Estimates for ideal, clean interfaces

Calculations on a Cu$_3$Au(111) coating on SnO$_2$(110) (rutile structure) with ML-r2SCAN+rVV10 (remark: this method failed a lab check: a work of adhesion's change between two substrates) yield a work of separation of 1.55 J/m².
Calculations on P63/mmc MgMoN2(0001) on C2/m ZnV2O6(10-1) with ML-r2SCAN+rVV10 yield a work of separation of 2.36 J/m².
Calculations on Heusler Co$_2$MnSn(110) with a hexagonal Mo$_2$GaC(10$\bar{1}$0) overlayer with ML-r2SCAN+rVV10 yield a work of separation of 2.38 J/m².
Calculations on tetragonal CoPt(100) with a TaN(10$\bar{1}$1) [P$\bar{6}$m2] overlayer with ML-r2SCAN+rVV10 yield a work of separation of 4.88 J/m².